Estimates for ideal, clean interfaces

According to surrogate r²SCAN+rVV10, V5Si3 (110) (I4/mcm)/TiN (100) (Fm-3m) has a work of separation of 2.69 J/m². At the surrogate r²SCAN+rVV10 level, P63/mmc Ti(10-11) on Fm-3m NaCl(100) (remark: this method failed a lab check: work of separation) shows a work of separation of 0.59 J/m². At the surrogate r²SCAN+rVV10 level, Ge2ON2 (100) (Cmc2_1)/SnWO4 (010) (Pnna) shows a work of separation of 1.64 J/m². According to surrogate r²SCAN+rVV10, MoP (0001) (P-6m2)/CuInSe2 (101) (I-42d) (remark: this method failed a lab check: work of separation) has a work of separation of 3.2 J/m².